Estimates, from a fitted model

For each compound: ML-estimated bandgap [electron volts]; ML-estimated heat of formation [eV/atom]; ML-estimated average atomic volume [Å³ per atom]; ML-estimated Debye temperature [K]
Y2TeSe4 (space group I4/m) is 1.15 -1.5 26.4 220
CsTl0.84F0.6Cl2.4 is 2.71 -1.7 31.4 125
VTa3Nb6O25 is 3.22 -2.8 14.85 427
Ge0.8Sn1.2SbS2 is 1.12 -0.37 25.5 213
Cu0.48Ag11.52Sb4S13 is 1.84 -0.20 22.0 132
La0.6Nd0.4CuSeO (space group P4/nmm) is 2.66 -2.2 17.94 276
BaGeTe3 is 0.61 -0.9 35.3 148
Zn0.06Cd0.94Ga2Se4 is 2.39 -0.75 25.3 228
NaTm4I3O5 is 4.64 -3.1 20.5 215
K2Ge0.05Sn0.95HgSe4 is 2.10 -0.8 28.4 155
KBiSeO is 1.30 -1.1 24.3 190
ScSb2O4 is 2.98 -2.3 15.91 293
Al(CuTe)3 is 1.33 -0.35 23.6 225
Sr2YInTe5 (space group Cmc21) is 1.43 -1.4 33.6 184
Sb2Se2.9S0.1 is 1.16 -0.26 27.0 174
Ga2Rb2Se6Si (space group Cc) is 2.73 -1.0 29.1 178
Cs2AgBiBr2.97I3.03 is 2.05 -1.1 39.7 124
NbZn3Ag7O9 is 2.03 -1.1 13.88 236
Cs2Pd(IO3)6 is 2.04 -0.62 17.15 191
CsCd4In5S12 is 2.40 -0.8 24.5 213
RbSmCdTe3 is 1.75 -1.2 36.1 144
BaPr0.4Y1.6S4 is 2.74 -2.4 25.7 289
RbSbO2 is 2.96 -1.7 21.0 201
Be0.84Cd0.16Te is 2.73 -0.45 23.8 280